Estimated by a model fitted to DFT

Task: estimate the surrogate HSE06 hybrid DFT result for interstitial Cr next to interstitial Cu in HfO2 [Pca21].
Answer: binding energy (positive if they attract) (Cr_i(-1) + Cu_i(-1) → Cr_i–Cu_i(-2)) 0.67 eV